Machine-learning estimates, not calculations

Q: What does ML-predicted HSE06 give for the Cu-on-Si substitution directly beside the C interstitial in 3C-SiC?
A: The binding energy of the pair in charge state +1 is 3.18 eV.

Task: estimate the ML-HSE06 result for Sc occupying one Al site paired with the Ca-on-Al substitution at nearest-neighbour distance in alpha-Al2O3 (remark: shallow levels aren't counted).
Answer: transition level above valence band (+2/+1) 0.18 eV

Task: estimate the ML-predicted HSE06 result for zirconium in place of one hafnium atom next to a lithium interstitial in HfO2 (space group Pca21).
Answer: binding energy (positive if they attract) (Zr_Hf(0) + Li_i(-1) → Zr_Hf–Li_i(-1)) 0.26 eV